A fitted model's guesses for known or invented materials (not simulated directly).

Task: estimate the ML-HSE06 + spin-orbit coupling result for an In0.25Al0.4375Ga0.3125N/AlxGa1−xN (x = 0.625) heterostructure, pseudomorphic on ZnO(0001) (remark: this method failed a lab check).
Answer: ΔEc (Al0.625Ga0.375N relative to In0.25Al0.4375Ga0.3125N) 0.87 eV

Q: What does ML-HSE06 + spin-orbit coupling give for a GaAs1−xSbx (x = 0.5625)/ZnSe heterostructure, pseudomorphic on GaAs(001) (remark: this method failed a lab check)?
A: The ΔEc (ZnSe relative to GaAs0.4375Sb0.5625) is -0.08 eV.

Task: estimate the ML-HSE06 + spin-orbit coupling result for an InAs/Hg0.4375Zn0.25Mg0.3125S0.6875Te0.3125 heterostructure, pseudomorphic on InP(001) (remark: this method failed a lab check).
Answer: ΔEc (Hg0.4375Zn0.25Mg0.3125S0.6875Te0.3125 relative to InAs) 0.27 eV

Q: What does ML-HSE06 + spin-orbit coupling give for a ZnxCd1−xSe (x = 0.1875)/HgxCd1−xSe (x = 0.1875) heterostructure, pseudomorphic on Zn0.125Cd0.875Se(001) (remark: this method failed a lab check)?
A: The ΔEc (Hg0.1875Cd0.8125Se relative to Zn0.1875Cd0.8125Se) is -0.34 eV.

Task: estimate the ML-HSE06 + spin-orbit coupling result for a GaP/GaAs heterostructure, pseudomorphic on GaAs(110) (remark: this method failed a lab check).
Answer: ΔEc (GaAs relative to GaP) -0.11 eV

Task: estimate the ML-HSE06 + spin-orbit coupling result for an InAs1−xPx (x = 0.8125)/AlxGa1−xAs (x = 0.75) heterostructure, pseudomorphic on AlAs0.6875P0.3125(001) (remark: this method failed a lab check).
Answer: ΔEc (Al0.75Ga0.25As relative to InAs0.1875P0.8125) 0.45 eV

Task: estimate the ML-HSE06 + spin-orbit coupling result for an AlxGa1−xN (x = 0.375)/InxGa1−xN (x = 0.25) heterostructure, pseudomorphic on GaN(0001) (remark: this method failed a lab check).
Answer: ΔEc (In0.25Ga0.75N relative to Al0.375Ga0.625N) -1.10 eV

Q: What does ML-HSE06 + spin-orbit coupling give for Al0.3125Ga0.6875As0.3125Sb0.6875/InP on In0.875Al0.125As(001) (remark: this method failed a lab check)?
A: The ΔEc (InP relative to Al0.3125Ga0.6875As0.3125Sb0.6875) is -0.45 eV.